AcI5K4Na2Te4 (P21) | ML-r²SCAN and r²SCAN+rVV10 | high-frequency dielectric constant 4.31
Mg2NaF8 (C2/m) | ML-HSE06 | high-frequency dielectric constant 2.29
Rb4La3CeS8 (R-3m) | ML-HSE06 | high-frequency dielectric constant 4.00
CaCuAu4O8 (P-1) | ML-HSE06 | high-frequency dielectric constant 5.37
LuAl3O6 (C2/c) | ML-HSE06 | high-frequency dielectric constant 3.18
MoNaSe6Sn (P42nm) | ML-PBEsol+U | high-frequency dielectric constant 10.6
As2In2S6 (P21/c) | ML-r2SCAN | ion-clamped dielectric constant (r²SCAN) 6.82
Cu2NiO15S2Se4 (P1) | ML-HSE06 | high-frequency dielectric constant 3.23
La3N5S2Ta2 (I4/mmm) | ML-r²SCAN and r²SCAN+rVV10 | high-frequency dielectric constant 10.0
O3RbTa (I422) | ML-r2SCAN | high-frequency dielectric constant 3.51
LaO6Sr2Ta (Fm-3m) | ML-r2SCAN | ion-clamped dielectric constant (r²SCAN) 4.04
Ca2La2Se5 (P-3m1) | ML-r²SCAN and r²SCAN+rVV10 | high-frequency dielectric constant 5.77
ordered Ca3Zr0.75Ti0.25ZnO6 (R-3c) | ML-r2SCAN | high-frequency dielectric constant 3.91
AgAl2Li3Np2S9 (P-1) | ML-r²SCAN+U and HSE06 | high-frequency dielectric constant 5.95
Mg4OTe3 (Pmm2) | ML-r2SCAN | ion-clamped dielectric constant (r²SCAN) 5.12
HfMoO7Ti (Cmcm) | ML-r²SCAN and HSE06 | high-frequency dielectric constant 4.36
NaAlSe2 (I-42d) | ML-r2SCAN | ion-clamped dielectric constant (r²SCAN) 4.33
NSSn (P21/c) | ML-HSE06 | high-frequency dielectric constant 7.51
O5SZr (Cm) | ML-r²SCAN+U and HSE06 | high-frequency dielectric constant 2.91
Ca2S4Ti (Pnma) | ML-HSE06 | high-frequency dielectric constant 4.41
Ca2MnO6Sb (P-1) | ML-HSE06 | high-frequency dielectric constant 4.20
AlCa2NbO6 (C2/m) | ML-HSE06 | high-frequency dielectric constant 4.04
HfO4Sr2 (Pbam) | ML-HSE06 | high-frequency dielectric constant 3.56
Np2NiF12 (P-1) | ML-HSE06 | high-frequency dielectric constant 2.45
Ni2O8P2Zn (P-1) | ML-r²SCAN+U and HSE06 | high-frequency dielectric constant 3.10
Cd3DyRu2O9 (Cc) | ML-r²SCAN and HSE06 | high-frequency dielectric constant 6.68
TlNaMgP2O7 (I212121) | ML-HSE06 | high-frequency dielectric constant 2.75
Co2O7Ra3 (P2/c) | ML-HSE06 | high-frequency dielectric constant 5.24
Na2In3SeS4 (P21212) | ML-r2SCAN | high-frequency dielectric constant 5.20
PrAlO3 (R-3c) | ML-HSE06 | high-frequency dielectric constant 4.09
Na2O4SnZn (I-42m) | ML-HSE06 | high-frequency dielectric constant 3.04
Ca4As2Se (R-3m) | ML-r2SCAN | high-frequency dielectric constant 6.33